These calculated values have been blurred a little, so none is exact.

Our approximate DFT-HSE06 estimate of the trap level E_t − E_v (1+/0) for the carbon–hydrogen complex (C_Si–Hᵢ) in 4H-SiC is about 2.19 eV.
In the case of Si on N's site next to interstitial O in β-Si3N4 (P63/m) (remark: Si_N–O_i can rearrange into a lower defect), the trap level E_t − E_v (1-/3-) from approximate PBE0 is about 5.5 eV.
Modelling the hafnium–vacancy complex (Hf_Si–Vac_Si) in β-Si₃N₄ (remark: Hf_Si–v_Si(0) can rearrange into a lower defect; the host may rearrange around Hf_Si–v_Si(0); the host may rearrange around Hf_Si–v_Si(-1); Hf_Si–v_Si can rearrange into a lower defect) with approximate DFT-r2SCAN, one finds that the trap level E_t − E_v (0/1-) is 0.75 eV.
Approximate PBE0 trap level E_t − E_v (1+/1-) for the tantalum–oxygen complex (Ta_Hf–Oᵢ) in HfZrO₄ (Pc, an ordered alloy): 2.61 eV.
In the approximate PBE0 description of the nitrogen–hydrogen complex (N_O–Hᵢ) in MgO (Fm3̄m), the trap level E_t − E_v (1+/0) is about 0.8 eV.
For the trap level E_t − E_v (1-/3-) for the hydrogen–oxygen complex (Hᵢ–Oᵢ) in HfZrO₄ (Pc, an ordered alloy), the approximate DFT-HSE06 value is about 4.1 eV.
Question: For the aluminum–silicon complex (Al_Zr–Si_Hf) in HfZrO₄ (Pc, an ordered alloy), what is the trap level E_t − E_v (0/1-) in approximate DFT-HSE06? Answer: about 0.96 eV.
The approximate DFT-r2SCAN value of the trap level E_t − E_v (2-/3-) for the beryllium–vacancy complex (Be_Ga–Vac_Ga) in wurtzite GaN (P6₃mc) (remark: Be_Ga–v_Ga can rearrange into a lower defect) is 1.38 eV.
Here the trap level E_t − E_v (1-/2-) for the boron–vacancy complex (B_Si–Vac_Ge) in zinc-blende SiGe (F4̄3m, an ordered alloy) (remark: B_Si–v_Ge(-1) can rearrange into a lower defect; B_Si–v_Ge(-2) can rearrange into a lower defect) is given by approximate DFT-HSE06 as about 1.11 eV.
